Surrogate-model predictions for materials that may not exist

compound & method & remark & mass density [g/cm³] \\
\hline
amorphous (SnO₂)₀.₇₁₈(In₂O₃)₀.₁₇₆(MgO)₀.₁₀₆ & ML-r2SCAN+rVV10 & a learned potential made the glass & 6.48 \\